ML-PBEsol with spin–orbit coupling gives Sr₂Zn₃InAl₄ in P4̄m2 a resistivity ρ at 300 K of 14.2 μΩ·cm. ML-r2SCAN gives NiBBi in Pnma a resistivity ρ at 300 K of 28.0 μΩ·cm. ML-PBEsol predicts that BeTa₃Ga₄ in P4/mmm has a resistivity ρ at 300 K of 15.2 μΩ·cm. ML-PBEsol predicts that Ca₃Si in Pnma has a resistivity ρ at 300 K of 104 μΩ·cm.